Task: estimate the ML-r2SCAN+rVV10 result for I4/mcm Ta2Si(101) on R-3m PtCoO2(0001) (remark: this method failed a lab check).
Answer: work of separation 6.52 J/m²

Task: estimate the ML-r2SCAN+rVV10 result for tetragonal ZrO2 (101) covered by tetragonal LaOF (101) (remark: this method failed a lab check).
Answer: work of separation 1.76 J/m²

Q: What does ML-r2SCAN+rVV10 give for tetragonal MnAl (001) covered by cubic PtAs2 (100) (remark: this method failed a lab check)?
A: The work of separation is 2.97 J/m².

Task: estimate the ML-r2SCAN+rVV10 result for hexagonal NbB2 (11-20) covered by cubic InTe (111), lattice match 3 (remark: this method failed a lab check).
Answer: work of separation 1.69 J/m²